Rough figures, taken from calculations and perturbed at random

Task: estimate the approximate hybrid DFT (HSE06) result for migration of the Cl_Se–v_Se pair in ZnSe (zinc selenide) (triply positive) (remark: The guest and the vacancy have formal charges of one sign, so they may repel, and be kept together only by the definition).
Answer: energy barrier for three-dimensional migration 1.86 eV

Q: What does approximate hybrid DFT (HSE06) give for Ag_i diffusion in rutile tin dioxide (doubly positive, unpaired electrons: 1)?
A: The migration energy barrier along the [0 0 1] direction is 0.36 eV.

Q: What does approximate DFT (r2SCAN) give for B_i diffusion in rhombohedral yttrium oxyfluoride (singly negative) (remark: At the lowest form the closed shell isn't the lowest electronic state)?
A: The (0 0 1) in-plane migration barrier is 0.7 eV.

Q: What does approximate hybrid DFT (HSE06) give for N migration by the vacancy mechanism in TiO2 (space group I41/amd) (anatase, on O's site, paired with a vacancy of O, charge +1) (remark: The lowest form's or the saddle's largest moves, in the smaller cell and then in HSE06, add up to over 0.8 Å, so HSE06's value is less sure)?
A: The migration energy barrier along the [0 1 0] direction is 1.72 eV.

Task: estimate the approximate DFT (r2SCAN) result for C migration by the interstitial mechanism in InGaAs2 (space group P-4m2) (ordered zinc-blende, charge +2).
Answer: (0 0 1) in-plane migration barrier 1.21 eV

Task: estimate the approximate DFT (r2SCAN) result for Al_i diffusion in bulk 2H-tungsten diselenide (singly positive).
Answer: (0 0 1) in-plane migration barrier 1.2 eV

Q: What does approximate DFT (r2SCAN) give for migration of the S_N–v_N pair in β-silicon nitride (doubly positive)?
A: The energy barrier for three-dimensional migration is 5.08 eV.

Q: What does approximate DFT (r2SCAN) give for P_i diffusion in orthorhombic yttrium fluoride (net charge +5) (remark: 1 of the search's elastic bands or relaxations gave no result, which could hide a lower path)?
A: The migration energy barrier along the [0 1 0] direction is 3.17 eV.

Q: What does approximate DFT (r2SCAN) give for Br_i diffusion in zircon-type hafnium silicate (singly positive)?
A: The migration energy barrier along the [0 0 1] direction is 0.61 eV.

Q: What does approximate DFT (r2SCAN) give for Fe_i diffusion in corundum alumina (triply positive, unpaired electrons: 1) (remark: 1 of the search's elastic bands or relaxations gave no result, which could hide a lower path; If the spin changes on the way, to 3 unpaired electrons, the barrier in r2SCAN in the smaller cell could be as low as 3.35 eV; If the spin changes on the way, to 5 unpaired electrons, the barrier in r2SCAN could be as low as 2.87 eV; In HSE06 the form with 5 unpaired electrons is 0.38 eV lower, and its own barrier is 2.80 eV)?
A: The migration energy barrier along the [0 0 1] direction is 3.62 eV.

Task: estimate the approximate hybrid DFT (HSE06) result for migration of the Mg_Zn–v_Zn pair in ZnO (zinc oxide) (doubly negative).
Answer: (0 0 1) in-plane migration barrier 1.28 eV

Q: What does approximate hybrid DFT (HSE06) give for Mn migration by the interstitial mechanism in BAs (space group F-43m) (zinc-blende, charge +1, unpaired electrons: 4)?
A: The energy barrier for three-dimensional migration is 1.6 eV.

Q: What does approximate hybrid DFT (HSE06) give for W_i diffusion in GaN (gallium nitride) (triply positive, unpaired electrons: 1)?
A: The (0 0 1) in-plane migration barrier is 1.2 eV.

Task: estimate the approximate DFT (r2SCAN) result for Li_i diffusion in rutile germanium dioxide (singly positive).
Answer: migration energy barrier along the [0 0 1] direction 0.38 eV

Q: What does approximate hybrid DFT (HSE06) give for Pt_i diffusion in β-gallium oxide (doubly positive)?
A: The migration energy barrier along the [0 1 0] direction is 1.54 eV.

Task: estimate the approximate hybrid DFT (HSE06) result for Br migration by the interstitial mechanism in CaF2 (space group Fm-3m) (fluorite-type, charge +1).
Answer: energy barrier for three-dimensional migration 0.88 eV

Task: estimate the approximate DFT (r2SCAN) result for H_i diffusion in cuprite cuprous oxide (singly negative) (remark: The lowest form's or the saddle's largest moves, in the smaller cell and then in HSE06, add up to over 0.8 Å, so HSE06's value is less sure).
Answer: energy barrier for three-dimensional migration 0.06 eV

Task: estimate the approximate DFT (r2SCAN) result for Ga_i diffusion in α-quartz silica (singly positive).
Answer: migration energy barrier along the [0 0 1] direction 0.15 eV